crystal, symmetry, case, functional, remark, result
amorphous Ge51As25Se18Ga6, -, -, ML-r2SCAN+D3, a learned potential made the glass, estimated Eg (without band tails) 1.31 eV
a-Ta₀.₄₃Al₀.₃₃Si₀.₂₄O₂.₀₅, -, -, an ML model of a learned potential, -, mass density 4.64 g/cm^3
ordered Ga₀.₂Al₀.₈P, "Imm2, #44", "vanadium dopant on an Al site, in the growth regime where the defect forms most readily", ML-r2SCAN with HSE06 band edges, further charges may be stable, formation energy with the Fermi level at midgap 1.57 eV
Ba₂MgP₂, "Cmc2₁, #36", at 300 kelvin, ML-r2SCAN+rVV10, -, κ_lat without phonon-isotope scattering 2.59 W m-1 K-1
Ag₅Nb₄O₁₂, "C2/m, #12", "neutral O vacancy (V_O), O-rich regime", ML-r2SCAN, -, E_f 3.10 eV
ML α-In₂Se₃ (tetrahedral In down)/Sc(0001) interface, -, -, ML-r2SCAN+rVV10, -, unrelaxed work of adhesion 6.23 J m-2
Na₀.₅K₀.₅TaO₃/AgNb₀.₂₅Ta₀.₇₅O₃ on PrScO₃(001), -, -, an ML model of a dielectric-dependent hybrid + spin-orbit coupling, this method failed a lab check, conduction band offset of AgTa₀.₇₅Nb₀.₂₅O₃ with respect to K₀.₅Na₀.₅TaO₃ -0.25 eV
CaAg2In2, P-6m2, -, ML-r2SCAN, -, elastic shear modulus 18.8 GPa